Properties predicted by machine learning for real and hypothetical materials (not first-principles results).

Q: What does ML-r2SCAN+rVV10 with HSE06 band edges give for a Se self-interstitial (Se_i) in GeMo2Se3S3 [R32] (remark: further charges may be stable)?
A: The (+1/0) defect level below the bottom of the conduction band is 0.87 eV.

Q: What does ML-DFT-HSE06 give for Ge on Be's site in BeCdSi2P4 [I-4] (remark: further charges may be stable)?
A: The (+1/0) defect level below the bottom of the conduction band is 0.47 eV.

Q: What does ML-DD-RSH-CAM give for Au substituting for Be (Au_Be) in MgBeSn2As4 [I-4] (remark: further charges may be stable)?
A: The (+1/0) defect level below the bottom of the conduction band is 1.10 eV.

Task: estimate the ML-DFT-HSE06 result for Cl substituting for Se (Cl_Se) in ordered Cd0.5Zn0.5Se [Pna2_1] (remark: further charges may be stable).
Answer: (+1/0) defect level below the bottom of the conduction band 0.01 eV

Q: What does ML-DFT-HSE06 give for Te on the Bi site (Te_Bi) in ZnBi2Te2Se4 [P2_1/c] (remark: further charges may be stable)?
A: The (+1/0) defect level below the bottom of the conduction band is 0.41 eV.

Task: estimate the ML-DFT-HSE06 result for interstitial O in ZnTa2O6 [Pbcn] (remark: further charges may be stable).
Answer: (+1/0) defect level below the bottom of the conduction band 3.57 eV

Task: estimate the ML-DFT-HSE06 result for Mg substituting for In (Mg_In) in IGZO [R3m] (remark: further charges may be stable).
Answer: (+1/0) defect level below the bottom of the conduction band 2.78 eV

Q: What does ML-DFT-HSE06 give for Zn on O's site in CaGeO3 [Pnma] (remark: further charges may be stable)?
A: The (+1/0) defect level below the bottom of the conduction band is 0.40 eV.

Task: estimate the ML-r2SCAN+rVV10 with HSE06 band edges result for Nb substituting for Zr (Nb_Zr) in ordered ZrSe0.5S1.5 [C2/m] (remark: further charges may be stable).
Answer: (+1/0) defect level below the bottom of the conduction band 0.45 eV

Task: estimate the ML-DFT-HSE06 result for N on O's site in SrCu2O3 [R-3m] (remark: further charges may be stable).
Answer: (+1/0) defect level below the bottom of the conduction band 2.40 eV

Q: What does ML-r2SCAN with HSE06 band edges give for a Cu self-interstitial (Cu_i) in MgCuN [Pnma] (remark: further charges may be stable)?
A: The (+1/0) defect level below the bottom of the conduction band is 0.03 eV.

Task: estimate the ML-DFT-HSE06 result for Y substituting for Cd (Y_Cd) in HgCdTeSe [R3m] (remark: further charges may be stable).
Answer: (+1/0) defect level below the bottom of the conduction band 0.00 eV

Q: What does ML-r2SCAN with HSE06 band edges give for Ge on the Ga site (Ge_Ga) in AgGaGeSe4 [I-4] (remark: further charges may be stable)?
A: The (+1/0) defect level below the bottom of the conduction band is 0.55 eV.

Q: What does ML-r2SCAN+rVV10 with HSE06 band edges give for a Te self-interstitial (Te_i) in CdBeTe2 [I-42d] (remark: further charges may be stable)?
A: The (+1/0) defect level below the bottom of the conduction band is 2.34 eV.

Task: estimate the ML-r2SCAN+rVV10 with HSE06 band edges result for Mn substituting for In (Mn_In) in InSb2S4Cl [C2/m] (remark: further charges may be stable).
Answer: (+1/0) defect level below the bottom of the conduction band 1.77 eV

Q: What does ML-r2SCAN with HSE06 band edges give for a Li interstitial (Li_i) in Ba2Ra3O5 [R-3m] (remark: further charges may be stable)?
A: The (+1/0) defect level below the bottom of the conduction band is 0.00 eV.